Estimates for ideal, clean interfaces

estimated r2SCAN+rVV10 gives Cmcm ScSi(010) on F-43m YNiBi(110) (remark: this method failed a lab check: work of separation) a work of separation per unit area of 1.85 J/m².

estimated r2SCAN+rVV10 predicts that cubic InP(111)B with a cubic Ir(111) overlayer (remark: this method failed a lab check: work of separation) has a work of separation per unit area of 3.4 J/m².

estimated r2SCAN+rVV10 predicts that TiO₂(101) (anatase structure) covered by Ti(0001) (remark: this method failed a lab check: a work of adhesion's change between two substrates) has an interface separation energy of 3.26 J/m².

estimated r2SCAN+rVV10 gives LaGaO₃(120) (orthorhombic perovskite type) covered by CuAu(101) (remark: this method failed a lab check: a work of adhesion's change between two substrates) an interface separation energy of 0.94 J/m².

estimated r2SCAN+rVV10 predicts that rhombohedral NaInS₂(101̄4) with a tetragonal SmSF(001) overlayer has a work of separation per unit area of 0.84 J/m².

estimated r2SCAN+rVV10 gives cubic ZrB₁₂(111) with an orthorhombic ScGe₂(010) overlayer a work of separation per unit area of 3.74 J/m².

estimated r2SCAN+rVV10 predicts that Ce(001) on HfSi2(101) (C49 structure) (remark: this method has passed no lab check, and failed one on pairs that react) has an interface separation energy of 2.92 J/m².

estimated r2SCAN+rVV10 predicts that tetragonal AgAlS₂(110) with a cubic LaTe(100) overlayer (remark: this method failed a lab check: work of separation) has a work of separation per unit area of 0.88 J/m².

estimated r2SCAN+rVV10 gives GdFeO3-type SrRuO₃(010) with an orthorhombic FeB(001) overlayer a work of separation per unit area of 3.54 J/m².

estimated r2SCAN+rVV10 gives defect chalcopyrite ZnAl₂Se₄(100) with an orthorhombic ZrGe₂(010) overlayer (remark: this method failed a lab check: work of separation) a work of separation per unit area of 1.01 J/m².

estimated r2SCAN+rVV10 predicts that rhombohedral KLaO₂(0001) with a bcc Cr(111) overlayer (remark: this method failed a lab check: work of separation) has a work of separation per unit area of 0.38 J/m².

estimated r2SCAN+rVV10 gives polar orthorhombic ZrO₂(100) with a hexagonal MoN(101̄0) overlayer (remark: this method failed a lab check: work of separation) a work of separation per unit area of 1.85 J/m².

estimated r2SCAN+rVV10 gives C2/m NbTe2(10-1) on P63/mcm Mn5Ge3(10-10) a work of separation per unit area of 0.89 J/m².

estimated r2SCAN+rVV10 gives Fm-3m HfC(100) on C2/m TaSb2(10-1) a work of separation per unit area of 0.87 J/m².

estimated r2SCAN+rVV10 predicts that P21/c MoO2(010) on R-3m Sr3V2O8(0001) (remark: this method failed a lab check: work of separation) has a work of separation per unit area of 0.89 J/m².

estimated r2SCAN+rVV10 predicts that LaB₆(111) (calcium hexaboride type) covered by CuPd(110) (remark: this method has passed no lab check, and failed one on pairs that react) has an interface separation energy of 2.36 J/m².